Rough figures, taken from calculations and perturbed at random.

Property: E_m (3D); system: molybdenum hopping between interstitial positions in fluorite-type CaF2 (charge state +2) (remark: r2SCAN's barrier changed by -0.50 eV from the smaller supercell to the larger, so it may not be converged in the cell's size; The program warned of excitonic_instability at the lowest form or on the highest hop, so an electronic state may not be the lowest; At the highest saddle the closed shell isn't the lowest electronic state; If the spin changes on the way, to 2 unpaired electrons, the barrier in r2SCAN in the smaller cell could be as low as 3.77 eV; If the spin changes on the way, to 4 unpaired electrons, the barrier in r2SCAN could be as low as 2.74 eV; If the spin changes on the way, to 4 unpaired electrons, the barrier in HSE06 could be as low as 2.74 eV); approximate HSE value: 3.97 eV.
System: Br migration by the interstitial mechanism in Si3N4 (P63/m, β-phase, charge -1); functional: approximate r²SCAN; migration barrier E_m in the [0 0 1] direction: 0.02 eV.
Method: approximate r²SCAN; property: E_m (3D); structure: arsenic hopping between interstitial positions in zinc-blende ZnSe (charge state +1); value: about 0.81 eV.
Approximate r²SCAN | gold hopping between interstitial positions in 4H-SiC (charge state -1) | migration barrier within the (0 0 1) plane | 1.2 eV
The short answer is that the approximate r²SCAN migration barrier E_m in the [0 0 1] direction for gallium hopping between interstitial positions in α-quartz SiO2 (charge state +3) is about 0.4 eV.
When tin hopping between interstitial positions in zircon-type ZrSiO4 (charge state +4) (remark: In r2SCAN a form with the displaced host atom further from the guest, or the host further rearranged, lies up to 0.6 eV below the lowest compact form) is treated with approximate r²SCAN, the migration barrier E_m in the [0 0 1] direction is about 0.76 eV.
For zinc hopping between interstitial positions in 3C-SiC (charge state +2), the approximate r²SCAN E_m (3D) is 2.29 eV.
In this work, the migration barrier within the (0 0 1) plane for In migration by the vacancy mechanism in BeO (P63mc, wurtzite, on Be's site, paired with a vacancy of Be, charge -1) at the approximate r²SCAN level is 2.2 eV.
For vacancy-assisted diffusion of substitutional germanium on indium sites in bixbyite In2O3 (charge state -2), the approximate HSE E_m (3D) is about 1.92 eV.
The migration barrier E_m in the [0 0 1] direction that approximate HSE assigns to zirconium hopping between interstitial positions in orthorhombic Si2N2O (charge state +2, unpaired electrons: 2) is about 0.77 eV.
Property: E_m (3D); system: aluminum hopping between interstitial positions in zinc-blende ZnS (charge state +1); approximate r²SCAN value: 0.47 eV.
[approximate r²SCAN] The migration barrier E_m in the [3 -1 0] direction for vacancy-assisted diffusion of substitutional arsenic on silicon sites in C54 TiSi2 is 0.68 eV.
For reference, the approximate HSE E_m (3D) for gallium hopping between interstitial positions in bixbyite In2O3 (charge state +3) is about 1.2 eV.
